# ML estimates

Calculations on amorphous S-As-Ga-Ge (30 at.% As, 16 at.% Ga and 8 at.% Ge, balance S) with ML-r²SCAN+D3 (remark: a learned potential made the glass) yield an estimated E$_{g}$ excluding tail states of 1.73 eV.

With ML-HSE06 hybrid DFT, we obtain for amorphous Ge-S-Si-Te (36 at.% S, 14 at.% Si and 13 at.% Te, balance Ge) (remark: a learned potential made the glass) an estimated E$_{g}$ excluding tail states of 1.90 eV.

With ML-r²SCAN+D3, we obtain for amorphous Te-Ge-Sb (26 at.% Ge and 9 at.% Sb, balance Te) (remark: a learned potential made the glass) an estimated E$_{g}$ excluding tail states of 0.91 eV.

Calculations on amorphous Te-Ga-Se (33 at.% Ga and 29 at.% Se, balance Te) with ML-HSE06 hybrid DFT (remark: a learned potential made the glass) yield an estimated E$_{g}$ excluding tail states of 1.78 eV.

With ML-HSE06 hybrid DFT, we obtain for 63SiO2–37TiO2 glass (mol%) (remark: a learned potential made the glass) an estimated E$_{g}$ (with band tails) of 4.68 eV.

Calculations on amorphous Sr37Si33Ta16Sc14 oxynitride with 6% N with ML-HSE06 hybrid DFT (remark: a learned potential made the glass) yield an estimated E$_{g}$ (with band tails) of 4.79 eV.

Calculations on amorphous tantalum aluminum lanthanum oxide (Al/(Ta+Al+La) = 0.37, La/(Ta+Al+La) = 0.14) with ML-r2SCAN meta-GGA (remark: a learned potential made the glass) yield an estimated E$_{g}$ (with band tails) of 3.88 eV.

With ML-r²SCAN+D3, we obtain for amorphous S-As-Sb (43 at.% As and 6 at.% Sb, balance S) (remark: a learned potential made the glass) an estimated E$_{g}$ excluding tail states of 1.88 eV.

Calculations on amorphous TaSiLaON (16.8 at.% Ta, 9 at.% Si, 6.5 at.% La, 63.6 at.% O and 4.1 at.% N) with ML-r2SCAN meta-GGA (remark: a learned potential made the glass) yield an estimated E$_{g}$ (with band tails) of 3.46 eV.

With ML-r2SCAN meta-GGA, we obtain for amorphous AlSiLaON (16.1 at.% Al, 13.8 at.% Si, 8.4 at.% La, 56.8 at.% O and 4.9 at.% N) (remark: a learned potential made the glass) an estimated E$_{g}$ (with band tails) of 3.70 eV.

Calculations on amorphous Ga77Ti23 oxide with ML-HSE06 hybrid DFT (remark: a learned potential made the glass) yield an estimated E$_{g}$ (with band tails) of 4.29 eV.

With ML-r2SCAN meta-GGA, we obtain for amorphous silicon scandium magnesium oxide (Sc/(Si+Sc+Mg) = 0.14, Mg/(Si+Sc+Mg) = 0.11) (remark: a learned potential made the glass) an estimated E$_{g}$ (with band tails) of 4.40 eV.

Calculations on amorphous Si39Sc32Al29 oxide with ML-r2SCAN meta-GGA (remark: a learned potential made the glass) yield an estimated E$_{g}$ (with band tails) of 4.27 eV.

With ML-HSE06 hybrid DFT, we obtain for amorphous Se26S74 (remark: a learned potential made the glass) an estimated E$_{g}$ excluding tail states of 3.00 eV.

Calculations on amorphous silicon strontium magnesium oxide (Sr/(Si+Sr+Mg) = 0.19, Mg/(Si+Sr+Mg) = 0.17) with ML-r2SCAN meta-GGA (remark: a learned potential made the glass) yield an estimated E$_{g}$ (with band tails) of 4.38 eV.

With ML-r2SCAN meta-GGA, we obtain for amorphous silicon tantalum strontium oxide (Si$_{0.8}$Ta$_{0.17}$Sr$_{0.03}$O$_{2.055}$) (remark: a learned potential made the glass) an estimated E$_{g}$ (with band tails) of 4.06 eV.

With ML-HSE06 hybrid DFT, we obtain for amorphous S-Si-Ge (22 at.% Si and 17 at.% Ge, balance S) (remark: a learned potential made the glass) an estimated E$_{g}$ excluding tail states of 3.07 eV.

Calculations on amorphous SiSrON (25.1 at.% Si, 16 at.% Sr, 44.1 at.% O and 14.7 at.% N) with ML-HSE06 hybrid DFT (remark: a learned potential made the glass) yield an estimated E$_{g}$ (with band tails) of 4.22 eV.

With ML-r²SCAN+D3, we obtain for amorphous Te-As-Si-Sb (14 at.% As, 11 at.% Si and 10 at.% Sb, balance Te) (remark: a learned potential made the glass) an estimated E$_{g}$ excluding tail states of 1.06 eV.

With ML-r²SCAN+D3, we obtain for amorphous Ge-Se-Sb-Ga (9 at.% Se, 7 at.% Sb and 7 at.% Ga, balance Ge) (remark: a learned potential made the glass) an estimated E$_{g}$ excluding tail states of 1.29 eV.

Calculations on amorphous Si29Ga13Se58 with ML-r²SCAN+D3 (remark: a learned potential made the glass) yield an estimated E$_{g}$ excluding tail states of 2.08 eV.

Calculations on amorphous S-Ge-As (13 at.% Ge and 5 at.% As, balance S) with ML-HSE06 hybrid DFT (remark: a learned potential made the glass) yield an estimated E$_{g}$ excluding tail states of 3.15 eV.

With ML-HSE06 hybrid DFT, we obtain for amorphous SiSrMgON (19.9 at.% Si, 16.9 at.% Sr, 6.5 at.% Mg, 43.7 at.% O and 13 at.% N) (remark: a learned potential made the glass) an estimated E$_{g}$ (with band tails) of 3.92 eV.

With ML-HSE06 hybrid DFT, we obtain for amorphous Te-Ge-Ga-Si (12 at.% Ge, 7 at.% Ga and 5 at.% Si, balance Te) (remark: a learned potential made the glass) an estimated E$_{g}$ excluding tail states of 1.31 eV.

With ML-r2SCAN meta-GGA, we obtain for amorphous titanium silicon magnesium oxide (Si/(Ti+Si+Mg) = 0.4, Mg/(Ti+Si+Mg) = 0.15) (remark: a learned potential made the glass) an estimated E$_{g}$ (with band tails) of 3.01 eV.

With ML-HSE06 hybrid DFT, we obtain for amorphous As64Sc36 oxide (remark: a learned potential made the glass) an estimated E$_{g}$ (with band tails) of 4.78 eV.

Calculations on amorphous Si82Al18 oxynitride with 30% N with ML-r2SCAN meta-GGA (remark: a learned potential made the glass) yield an estimated E$_{g}$ (with band tails) of 3.89 eV.

With ML-r2SCAN meta-GGA, we obtain for amorphous lanthanum aluminum silicon oxide (Al/(La+Al+Si) = 0.23, Si/(La+Al+Si) = 0.2) (remark: a learned potential made the glass) an estimated E$_{g}$ (with band tails) of 4.28 eV.

Calculations on amorphous lanthanum aluminum germanium oxide (Al/(La+Al+Ge) = 0.33, Ge/(La+Al+Ge) = 0.06) with ML-r2SCAN meta-GGA (remark: a learned potential made the glass) yield an estimated E$_{g}$ (with band tails) of 4.02 eV.

With ML-HSE06 hybrid DFT, we obtain for amorphous S-Ga-As-Si (3 at.% Ga, 3 at.% As and 2 at.% Si, balance S) (remark: a learned potential made the glass) an estimated E$_{g}$ excluding tail states of 3.07 eV.

Calculations on amorphous S85Ta15 oxide with ML-HSE06 hybrid DFT (remark: a learned potential made the glass) yield an estimated E$_{g}$ (with band tails) of 4.79 eV.

With ML-HSE06 hybrid DFT, we obtain for amorphous TaSiScON (19.7 at.% Ta, 9.5 at.% Si, 6 at.% Sc, 40.2 at.% O and 24.6 at.% N) (remark: a learned potential made the glass) an estimated E$_{g}$ (with band tails) of 3.38 eV.